None of the values below was calculated or measured; each is a machine-learned estimate of what the named method would yield. Some random noise has been added.

ML-estimated HSE predicts the binding energy (positive if they attract) (between neutral defects) for Mo_i–Sn_Hf in m-HfO2 to be about 1.19 eV.
Using ML-estimated r²SCAN, we find that the solute segregation energy (energy with the dopant at its preferred interface site less that with it in the semiconductor) for one carbon atom in place of a host Ge atom at the interface that Ge(001) forms with Ta2Ni (remark: an idealized interface) is about -2.39 eV.
Entry for sulfur occupying one Si site located at the Si(110)/PtSn4 boundary (remark: an idealized interface): ML-estimated r²SCAN interfacial segregation energy (energy at the preferred interface site, taking the semiconductor interior as zero) = about -2.6 eV.
Based on ML-estimated r²SCAN, the interface segregation energy (lowest-energy interface site minus semiconductor bulk site) for one beryllium atom in place of a host Si atom at the boundary between Si(110) and a film of HfGe (remark: an idealized interface) is estimated at -2.47 eV.
Within ML-estimated HSE, the overall binding energy for the In2CV cluster in diamond cubic Si (Fd-3m) (remark: all defects neutral) comes to 4.0 eV.
The E_bind for neutral defects (energy cost of separating the pair) obtained with ML-estimated HSE for Ni substituting for Ge next to interstitial Sc (Ni_Ge–Sc_i) in zinc-blende SiGe (F-43m, compositionally ordered alloy) is 2.3 eV.
In this work, the segregation energy per atom (most stable interface position minus a position inside the semiconductor) for gallium on a host lattice site at the interface of Si(111) with an overlayer of WP2 (relaxed from COD 1537273) (remark: an idealized interface) at the ML-estimated r²SCAN level is -1.05 eV.
We consider carbon at a site normally held by Ge in the interfacial region of a-Ga2O3/Ge(001) (remark: an idealized interface; a learned potential made the glass), for which the ML-estimated r²SCAN best-site segregation energy is -0.8 eV.
Here the interstitial binding energy (relative to the existing neutral cluster and a distant neutral interstitial, positive if bound) for diamond cubic silicon containing the Ru_i defect attached to the vacancy-dopant cluster Ge2V is given by ML-estimated HSE as about 4.0 eV.
For the interfacial dopant segregation energy of gold at an interstitial site placed at the Ti2N-on-Si(001) interface (remark: an idealized interface), ML-estimated r²SCAN yields -2.16 eV.
The ML-estimated HSE number for the E_bind (neutral defects, energy cost of separating the pair) of the Ca-Sr pair (Ca_Si–Sr_Si) in Si is 2.5 eV.
For the binding energy E$_b$ for neutral defects (positive = bound) of P on B's site next to Sr on B's site in h-BN (P63/mmc), ML-estimated HSE yields 4.3 eV.
ML-estimated r²SCAN work of separation after relaxation for Si-terminated X1 oxyorthosilicate-type La2SiO5(010) covered first with 10.5 chlorine atoms per square nanometre and then with Au(111) (remark: not checked against measurements): 0.4 J m⁻².
System: the Br-Zn pair (Br_O–Znᵢ) in ordered Hf₀.₅Zr₀.₅O₂ (Pc, compositionally ordered alloy); functional: ML-estimated HSE; E_bind (positive means attraction) for neutral defects: -0.21 eV.
In this work, the pairing energy (energy released on pairing) for neutral pair from neutral constituents for Re on Zn's site next to Sn on Zn's site in zinc-blende ZnS (F-43m) at the ML-estimated HSE level is about 1.43 eV.
